README: all listed values are machine-learned estimates of what the stated method would give and should not be cited as calculations or measurements. Some random noise has been added.

ML-HSE06 pairwise binding energy for a complex of Ba at a site normally held by Zn and Sb on the O sublattice at nearest-neighbour separation in ZnO (P63mc) (remark: all defects neutral): -0.27 eV.
The defect-defect binding energy for the nearest-neighbour configuration of the Fe interstitial and an extra Ti atom between lattice sites in polar orthorhombic HfO2 (remark: all defects neutral), according to ML-HSE06, is about 0.74 eV.
For the defect-pair binding energy (all species neutral, positive for attraction) for a defect pair in Ga2O3 with a single Sc interstitial next to Sc substituting for Ga, the ML-HSE06 value is 0.6 eV.
The ML-HSE06 data give the neutral-state binding energy for the nearest-neighbour pair of the Zr adatom and the Ga_W substitutional defect in monolayer WSe2 as 2.93 eV.
If you need the pair binding strength (energy by which the neutral pair lies below its separate neutral constituents) for the first-neighbour pair formed by Sc substituting for Ge and Fe at an interstitial site in rutile GeO2, ML-HSE06 gives 3.4 eV.
Next is the As_O substitutional defect adjacent to the Si-on-O substitution in rutile GeO2, where ML-HSE06 puts the binding energy (drop in energy from two distant neutral defects to one neutral pair) at 0.12 eV.
ML-HSE06 pairing energy (isolated neutral defects minus neutral pair, positive if bound) for the F-on-Te substitution in the first coordination shell of interstitial Cr in zinc-blende CdTe: 0.9 eV.
Turning to C substituting for N and P at a site normally held by N on neighbouring sites in wurtzite AlN (remark: all defects neutral), the ML-HSE06 defect-pair binding energy amounts to about 0.8 eV.
ML-HSE06 | one S atom in an interstitial position and substitutional Re on the Hf site side by side in monoclinic HfO2 (remark: all defects neutral) | binding energy | 1.6 eV
The ML-HSE06 value of the binding energy for a defect pair in monoclinic HfO2 with P at a site normally held by O next to a single Ag atom replacing Hf (remark: all defects neutral) is 3.9 eV.
